Estimated by a model fitted to DFT

[surrogate HSE06 hybrid DFT] alpha-Al2O3 [R-3c], Mg on Al's site next to Sn on Al's site: binding energy (positive if they attract) (Mg_Al(0) + Sn_Al(+1) → Mg_Al–Sn_Al(+1)) = 0.15 eV
[estimated HSE06 hybrid DFT] monoclinic HfO2 [P21/c], interstitial F next to interstitial N: binding energy (positive if they attract) (F_i(0) + N_i(+3) → F_i–N_i(+3)) = 0.87 eV
[ML-estimated HSE06 hybrid DFT] 4H-SiC, F_{C}-In_{C} associate (remark: shallow levels aren't counted): transition level below conduction band (+2/+1) = 1.91 eV
[ML-predicted HSE06 hybrid DFT] tetragonal rutile SnO2, Sc_{Sn}-N_{i} associate: binding energy (positive if they attract) (between neutral defects) = 2.26 eV
[surrogate HSE06 hybrid DFT] zinc oxide (ZnO), Li_{Zn}-C_{i} associate: binding energy (positive if they attract) (between neutral defects) = 2.91 eV
[ML-HSE06 hybrid DFT] aluminum nitride (AlN), Ca_{Al}-In_{Al} associate: binding energy (positive if they attract) (Fermi level at mid-gap) = -0.1 eV
[ML-predicted HSE06 hybrid DFT] monoclinic Ga2O3, Ge_{Ga}-F_{i} associate (remark: shallow levels aren't counted): transition level above valence band (+1/0) = 0.82 eV
[estimated r2SCAN meta-GGA] zinc selenide (ZnSe), interstitial silicon (Si_{i}) diffusion, net charge +4: migration barrier = 1.96 eV
[estimated HSE06 hybrid DFT] ZnTe [F-43m], Hf on Zn's site next to Ta on Zn's site: binding energy (positive if they attract) (Fermi level at the valence band's top) = -0.44 eV
[ML-HSE06 hybrid DFT] α-quartz SiO2, Na_{Si}-Li_{i} associate (remark: shallow levels aren't counted): transition level above valence band (+1/0) = 1.04 eV
[estimated HSE06 hybrid DFT] monoclinic ZrO2, Li_{Zr}-Li_{Zr} associate: binding energy (positive if they attract) (Fermi level at mid-gap) = -1.36 eV
[ML-predicted HSE06 hybrid DFT] diamond cubic Si [Fd-3m], Pd on Si's site next to Sb on Si's site: binding energy (positive if they attract) (between neutral defects) = 0.85 eV
[estimated HSE06 hybrid DFT] zinc-blende InP [F-43m], As on In's site next to Mg on In's site (remark: shallow levels aren't counted): transition level above valence band (+1/0) = 0.87 eV
[surrogate r2SCAN meta-GGA] fluorite-type CaF2, migration of the As_{F}–V_{F} pair, singly positive: migration barrier = 2.08 eV
[ML-HSE06 hybrid DFT] rutile TiO2 [P4_2/mnm], Be_{Ti}-Na_{i} associate: binding energy (positive if they attract) (Fermi level at the host's own trapped hole's level) = 0.35 eV
[surrogate HSE06 hybrid DFT] indium gallium zinc oxide (InGaZnO4) [P2/m], Re_{Zn}-Si_{Ga} associate, ordered alloy phase (remark: shallow levels aren't counted): transition level below conduction band (+4/+3) = 1.55 eV
[surrogate HSE06 hybrid DFT] antiferrodistortive SrTiO3, B_{Sr}-Mo_{Sr} associate (remark: shallow levels aren't counted): transition level above valence band (+2/+1) = 3 eV
[ML-predicted HSE06 hybrid DFT] gallium arsenide (GaAs), Hf_{Ga}-As_{i} associate (remark: shallow levels aren't counted): transition level below conduction band (+2/+1) = 1.02 eV
[surrogate HSE06 hybrid DFT] hexagonal La2O3 [P-3m1], N_{O}-Re_{La} associate (remark: shallow levels aren't counted): transition level above valence band (+3/+2) = 2 eV
[surrogate HSE06 hybrid DFT] ZnS [F-43m], Ti migration by the interstitial mechanism, zinc-blende, charge +2: migration barrier = 1.3 eV
[ML-HSE06 hybrid DFT] HfZrO4 [Pc], B on Hf's site next to Mn on Hf's site, an ordered alloy (remark: shallow levels aren't counted): transition level above valence band (+4/+3) = 0.23 eV
[ML-estimated r2SCAN meta-GGA] zircon-type ZrSiO4, migration of the C_{O}–V_{O} pair, net charge 0: migration barrier = 2.22 eV
[surrogate HSE06 hybrid DFT] c-BN, Sc_{B}-Sr_{B} associate: binding energy (positive if they attract) (Sc_B(0) + Sr_B(0) → Sc_B–Sr_B(0)) = 0.67 eV
[estimated HSE06 hybrid DFT] aluminum arsenide (AlAs), V_{Al}-Mn_{i} associate: binding energy (positive if they attract) (between neutral defects) = 2.91 eV
[ML-estimated HSE06 hybrid DFT] zincblende Si0.5Ge0.5, Ge_{Si}-Mg_{Ge} associate, ordered alloy phase (remark: shallow levels aren't counted): transition level above valence band (0/-2) = 0.47 eV
[ML-HSE06 hybrid DFT] gallium nitride (GaN), Sn_{Ga}-Co_{i} associate: binding energy (positive if they attract) (Sn_Ga(+1) + Co_i(+1) + 2 e⁻ → Sn_Ga–Co_i(0)) = -0.2 eV
[ML-estimated HSE06 hybrid DFT] alpha-SnO, As_{O}-F_{i} associate (remark: shallow levels aren't counted): transition level above valence band (0/-1) = 0.5 eV
[surrogate HSE06 hybrid DFT] cubic Sc2O3, Cd_{Sc}-Y_{Sc} associate: binding energy (positive if they attract) (Cd_Sc(-1) + Y_Sc(0) → Cd_Sc–Y_Sc(-1)) = 0.1 eV
[ML-r2SCAN meta-GGA] rocksalt ZrN, migration of the Pt_{Zr}–V_{Zr} pair: migration barrier = 3.57 eV
[estimated r2SCAN meta-GGA] Ge [Fd-3m], Hf migration by the interstitial mechanism, diamond-cubic, charge +2: migration barrier = 1.52 eV
[estimated HSE06 hybrid DFT] cubic In2O3, Ga_{In}-Sr_{In} associate: binding energy (positive if they attract) (Fermi level at the host's own trapped hole's level) = 0.44 eV
[surrogate HSE06 hybrid DFT] rutile GeO2, C_{O}-Ta_{Ge} associate (remark: shallow levels aren't counted): transition level above valence band (+7/+5) = 0.5 eV